Estimated by a model fitted to DFT

| Crystal | Space group | System | Functional | Migration barrier [eV] |
|---|---|---|---|---|
| bcc Mo | Im-3m, no. 229 | vacancy-assisted diffusion of substitutional lutetium on molybdenum sites | ML-r2SCAN | 1.64 |
| zinc-blende InP | F-43m, no. 216 | diffusion of interstitial helium, q = 0 | ML-r2SCAN | 0.8 |
| ZrN | Fm-3m | Br migration by the vacancy mechanism, rock-salt, on Zr's site, paired with a vacancy of Zr | ML-predicted r2SCAN | 3.44 |
| ZnTe | F-43m | P migration by the interstitial mechanism, zinc-blende, charge -1 | estimated r2SCAN | 0.67 |